Neural-network predictions:

Q: What does ML-r2SCAN give for Mg2Pd4SnSb (#166)?
A: The bulk modulus is 120 GPa.

Task: estimate the ML-r2SCAN with HSE06 band edges result for a Si substitutional on Sb in Bi3SbO7 (#2) (remark: further charges may be stable).
Answer: transition level above valence band (0/-1) 0.76 eV

Task: estimate the ML-r2SCAN with HSE06 band edges result for the H interstitial in CuNbO3 (#12) (in the growth that favours it most) (remark: further charges may be stable).
Answer: formation energy with Fermi level in mid gap 0.73 eV

Q: What does ML-r2SCAN give for the Zr4Fe2GaRh10 (10-16) surface (#187)?
A: The surface energy is 2.29 J/m².

Task: estimate the ML-r2SCAN result for Mn3NbIn2N2 (R3m).
Answer: shear modulus 66 GPa

Q: What does ML-r2SCAN give for the RbCeCr2O8 (010) surface (#12)?
A: The ionization potential is 4.67 eV.

Task: estimate the ML-r2SCAN+rVV10 result for the Bi(0001)–VC(110) (rock salt type) interface (remark: this method failed a lab check).
Answer: work of separation 1.52 J/m²

Q: What does ML-r2SCAN+rVV10 with HSE06 band edges give for an YGe(010) contact on InOF(101) (remark: this method failed a lab check)?
A: The electron barrier is -0.42 eV.

Task: estimate the ML-r2SCAN+rVV10 result for In5FeBAuSe11 (#51).
Answer: shear modulus 20.1 GPa

Task: estimate the ML-r2SCAN result for CsHg2F5 (#11).
Answer: electronic permittivity 2.90

Task: estimate the ML-HSE06 with spin–orbit coupling result for the junction between SiSn (3.125% Sn) and SiGe (84.375% Ge) on Si0.75Ge0.25(001) (remark: this method failed a lab check).
Answer: hole barrier from the first layer into the second -0.72 eV

Task: estimate the ML-r2SCAN+rVV10 with HSE06 band edges result for an Al antisite on the B site in Ag2BAlTe4 (#82) (in the growth that favours it most) (remark: further charges may be stable).
Answer: formation energy with Fermi level in mid gap 0.06 eV

Q: What does ML-r2SCAN and HSE06 give for La2Mn3Sb3O14 (#12)?
A: The static permittivity is 15.0.

Task: estimate the ML-r2SCAN+rVV10 result for BiB3Te3Se3 (#111).
Answer: energy of formation 0.01 eV per atom

Q: What does ML-HSE06 with spin–orbit coupling give for InAs/In0.6875Al0.3125As0.4375Sb0.5625 on In0.555Ga0.445As(110) (remark: this method failed a lab check)?
A: The electron barrier from the first layer into the second is 0.63 eV.

Q: What does ML-r2SCAN+rVV10 give for a film of CaCd2P2(0001) on Ag(111) (remark: this method failed a lab check)?
A: The work of separation is 1.28 J/m².

Q: What does ML-r2SCAN+U give for Hg2Al2SF6 (Fd-3m)?
A: The energy of formation is -2.78 eV per atom.

Task: estimate the ML-r2SCAN+rVV10 result for amorphous Mg59Al41 oxynitride with 8% N (remark: a learned potential made the glass).
Answer: formation energy -2.86 eV/atom

Q: What does ML-HSE06 give for the TiMn(SO4)2 (21-32) surface (#164) (from the bulk band edges)?
A: The ionization potential is 8.06 eV.

Task: estimate the ML-r2SCAN result for an Y3Os/a-HfSiO4 gate stack (remark: a learned potential made the glass).
Answer: unrelaxed work of separation 2.64 J/m²

Task: estimate the ML-PBEsol result for the K4AgAu (211) surface (#97).
Answer: work function 2.16 eV

Q: What does ML-r2SCAN+D3 give for a-Se63Ge25S12 (remark: a learned potential made the glass)?
A: The estimated gap without tail states is 1.86 eV.

Task: estimate the ML-r2SCAN+rVV10 result for TeH16C8N3O8 (#115).
Answer: mean electron mass 7.8 electron masses

Task: estimate the ML-r2SCAN+rVV10 result for the Rb2EuBr4 (021) surface (#55).
Answer: surface energy 0.27 J/m²